* Cs3Na3Si2F14 (P21): ML-r²SCAN CBM effective mass 0.54 mₑ
* BaPtSbF7 (#14): ML-r²SCAN CBM effective mass 7.4 mₑ
* C7H3N3O4 (#60): ML-r2SCAN+rVV10 CBM effective mass 5.2 mₑ
* CaAl2Hf6O16·5H2O (#4): ML-r²SCAN CBM effective mass 1.92 mₑ
* CaCo2HfO6 (#146): ML-r2SCAN+U CBM effective mass 1.94 mₑ
* lead sesquioxide (Pb2O3) (#14): ML-r²SCAN CBM effective mass 1.37 mₑ
* Ge4H7BrIAgS2 (Cc): ML-r2SCAN+rVV10 CBM effective mass 1.08 mₑ
* O12H14BiBr5N2 (P-1): ML-r2SCAN+rVV10 CBM effective mass 2.47 mₑ
* Ca2CuMoO6 (#14): ML-r2SCAN+U CBM effective mass 2.46 mₑ
* Al2ThCl6 (#31): ML-r2SCAN+rVV10 CBM effective mass 18.4 mₑ
* SrIn2Se4 (#97): ML-r2SCAN+rVV10 CBM effective mass 0.31 mₑ
* KZnNpS3 (Cmcm): ML-r2SCAN+rVV10 CBM effective mass 0.62 mₑ